Surrogate-model predictions

Within ML-estimated HSE06, a complex of the C vacancy and a Si atom at an interstitial site in 4H-SiC is found to have a binding energy (positive if they attract) (Fermi level at mid-gap) of 4.4 eV.
The +2 state of interstitial Re in α-quartz SiO2 was studied in estimated r2SCAN, where its kinetic barrier to long-range diffusion equals 0.89 eV.
Within ML-HSE06, Ti substituting for Hf immediately neighbouring an extra Be atom between lattice sites in monoclinic HfO2 (remark: shallow levels aren't counted) is found to have a thermodynamic -1/-2 level above the valence band of 5.35 eV.
The Al_Zr-Mn_Zr pair in monoclinic ZrO2 was studied in ML-predicted HSE06, where its binding energy evaluated at the host's own trapped hole's level equals 0.17 eV.